About these data: all values are estimated by a machine-learned model of the named method and are neither calculated nor measured. Some random noise has been added.

Question: For the first-neighbour pair formed by Al at an interstitial site and Zn at an interstitial site in Ge, what is the defect binding energy (pair and separate parts all uncharged, positive means bound) in estimated HSE06? Answer: 1.39 eV.
The estimated HSE06 functional places the attachment energy (one extra neutral interstitial joining a neutral cluster, positive if bound) for an extra O atom between lattice sites attached to a vacancy decorated with two Si on adjacent substitutional sites in germanium at 3.48 eV.
In the estimated HSE06 description of one Mg atom in place of a host Si atom directly beside one Ca atom in place of a host Si atom in SiGe, the neutral-pair binding energy (positive when the pair is more stable than its separate neutral parts) is 0.9 eV.
System: an interstitial Nb atom taken up by a vacancy left by a missing Ge atom in SiGe, ordered as zinc blende (the real alloy is random) (remark: all defects neutral); functional: estimated HSE06; pairwise binding energy: about 2.2 eV.
[estimated HSE06] The incremental binding energy (separate cluster and interstitial minus the combined complex, all neutral) for a vacancy with two Te on neighbouring lattice sites in Ge (Fd-3m) after capturing one Mn atom in an interstitial position is 2.9 eV.
For substitutional Mg on the Si site and substitutional W on the Ge site side by side in SiGe, ordered as zinc blende (the real alloy is random), we find the estimated HSE06 pairing energy (isolated neutral defects minus neutral pair, positive if bound) to be 0.6 eV.
Q: What is the estimated HSE06 interstitial trapping energy (energy before capture minus energy after, neutral charge states throughout) for a vacant site bordered by three As in substitutional positions in silicon after capturing interstitial Ag? A: about 4.00 eV.
If you need the pair binding strength (energy by which the neutral pair lies below its separate neutral constituents) for SiGe (F-43m) containing a single Nb interstitial and Ba occupying one Ge site as nearest neighbours, estimated HSE06 gives 2.7 eV.
In estimated HSE06, the incremental interstitial binding energy associated with germanium containing an extra Na atom between lattice sites attached to the SV complex (remark: all defects neutral) is about 2.2 eV.
With the estimated HSE06 functional, the defect binding energy (pair and separate parts all uncharged, positive means bound) for a pair of adjacent defects in germanium comprising substitutional Al and a single Re atom replacing Ge works out to about -0.26 eV.
With the estimated HSE06 functional, the pairing energy (isolated neutral defects minus neutral pair, positive if bound) for the nearest-neighbour configuration of an interstitial Na atom and the Br_Ge substitutional defect in SiGe, ordered as zinc blende (the real alloy is random) works out to 1.3 eV.
For reference, the estimated HSE06 interstitial-to-cluster binding energy for Ru at an interstitial site bound to the vacancy-dopant cluster Si2V in germanium (remark: all defects neutral) is 4.5 eV.
Applied to Ge containing interstitial Hf attached to a vacancy with three N on neighbouring lattice sites, estimated HSE06 gives the capture energy (drop in energy on adding one neutral interstitial to the neutral cluster) as 4.6 eV.
